Q: What does ML-PBEsol give for TiV₂C (Cm, #8)?
A: The resistivity ρ at 300 K is 43 μΩ·cm.

Q: What does ML-PBEsol + SOC give for PtB (P3̄m1, #164)?
A: The resistivity ρ at 300 K is 15 μΩ·cm.

Task: estimate the ML-PBEsol result for SrNiGe (Pnma, #62).
Answer: resistivity ρ at 300 K 70 μΩ·cm

Task: estimate the ML-PBEsol + SOC result for WGa (Cmcm).
Answer: resistivity ρ at 300 K 31 μΩ·cm

Q: What does ML-PBEsol + SOC give for LaPtCuAl5 (P3m1)?
A: The resistivity ρ at 300 K is 16 μΩ·cm.

Q: What does ML-r²SCAN give for Zr₃CP (Cmcm, #63)?
A: The resistivity ρ at 300 K is 36 μΩ·cm.

Q: What does ML-r²SCAN give for ScAu4Al2 (I4/mmm)?
A: The resistivity ρ at 300 K is 20 μΩ·cm.

Task: estimate the ML-r²SCAN result for Hf2TaGa (P63/mmc).
Answer: resistivity ρ at 300 K 51 μΩ·cm

Task: estimate the ML-PBEsol result for Ba₃HfBi₂Se₇ (P4₂/mcm, #132).
Answer: resistivity ρ at 300 K 58 μΩ·cm

Task: estimate the ML-r²SCAN result for Y₄CuAl₃ (P4/mmm, #123).
Answer: resistivity ρ at 300 K 41 μΩ·cm

Task: estimate the ML-PBEsol + SOC result for Ca₃Ni (Cmcm, #63).
Answer: resistivity ρ at 300 K 26 μΩ·cm

Task: estimate the ML-r²SCAN result for ScMoSi (Pnma).
Answer: resistivity ρ at 300 K 49 μΩ·cm

Q: What does ML-r²SCAN give for RhBi₂ (C2/m, #12)?
A: The resistivity ρ at 300 K is 48 μΩ·cm.

Task: estimate the ML-PBEsol result for Cr₃GaB (I4₁/amd, #141).
Answer: resistivity ρ at 300 K 99 μΩ·cm

Task: estimate the ML-r²SCAN result for LaMnSi₂ (Cmcm, #63).
Answer: resistivity ρ at 300 K 96 μΩ·cm

Task: estimate the ML-r²SCAN result for La₂Zn₃SiRh₈ (P4/mmm, #123).
Answer: resistivity ρ at 300 K 28 μΩ·cm

Task: estimate the ML-r²SCAN result for LaCu₂In (Pmma, #51).
Answer: resistivity ρ at 300 K 42 μΩ·cm

Q: What does ML-r²SCAN give for TaMn₃C (Pm3̄m, #221)?
A: The resistivity ρ at 300 K is 40 μΩ·cm.

Q: What does ML-r²SCAN give for Zr8O2Te3 (C2/m)?
A: The resistivity ρ at 300 K is 131 μΩ·cm.

Task: estimate the ML-r²SCAN result for La₆Ti₂Rh₈C₂N₃ (I4/mmm, #139).
Answer: resistivity ρ at 300 K 33 μΩ·cm

Q: What does ML-PBEsol + SOC give for CaNi₃ (R3̄m, #166)?
A: The resistivity ρ at 300 K is 25 μΩ·cm.

Task: estimate the ML-PBEsol + SOC result for CsGe₃Rh₆S₄ (P2/m, #10).
Answer: resistivity ρ at 300 K 94 μΩ·cm

Task: estimate the ML-r²SCAN result for Fe₄Ag₆Sn₆Rh₉ (Pmm2, #25).
Answer: resistivity ρ at 300 K 29 μΩ·cm

Q: What does ML-r²SCAN give for ThCu₂Al₂ (I4/mmm, #139)?
A: The resistivity ρ at 300 K is 15 μΩ·cm.